Formula	Space group	Theory	Result
NbMo4Si3	I4/mcm	ML-r²SCAN	estimated E_gap 0.00 eV
RhGe/BAs(001) interface	-	ML-r²SCAN	interfacial energy γ 0.88 J/m^2